Rough figures, taken from calculations and perturbed at random

[approximate HSE06] Si-I, Bi on Si's site next to Ga on Si's site: binding energy when E_F lies at mid-gap = 0.41 eV
[approximate HSE06] bixbyite Sc2O3, nearest-neighbour configuration of a vacant Sc site and one Mg atom in place of a host Sc atom (remark: Mg_Sc–v_Sc(+2) can rearrange into a lower defect; the host may rearrange around Mg_Sc–v_Sc(+2); Mg_Sc–v_Sc(+1) can rearrange into a lower defect; the host may rearrange around Mg_Sc–v_Sc(+1)): +2/+1 thermodynamic level (from VBM) = 0.52 eV